These calculated values have been blurred a little, so none is exact.

The approximate HSE06 with spin–orbit coupling number for the VBO (ZnTe relative to GaSb) of the ZnTe/GaSb interface grown on GaSb(110) is -0.9 eV.
The segregation energy relative to the bulk that approximate r2SCAN (Ansatz, unrelaxed) assigns to sample 11 of the contact of amorphous Ti0.50Si0.50 on silicon with Si replaced by Al at plane 3, site 1 (4 Si neighbours) is -0.4 eV.
Method: approximate r2SCAN (VASP, relaxed, spin orbit: False); property: segregation energy relative to the bulk; structure: sample 3 of the contact of amorphous Ti0.50Si0.50 on silicon with Si replaced by In at plane 5, site 1 (4 Si neighbours); value: -0.48 eV.
Applied to Al on Ge's site next to N on Ge's site in diamond-cubic Ge (Fd-3m), approximate DFT-HSE06 gives the pair binding energy (> 0 is attractive) for neutral pair from neutral constituents as 1.44 eV.
Approximate r2SCAN (VASP, on a learned potential's structure, coarse mesh, spin orbit: True) puts the average segregation energy per defect for the Σ3(112) tungsten grain boundary with hydrogen in interstice 3 and phosphorus replacing the host atom at the tight site at about -0.6 eV.
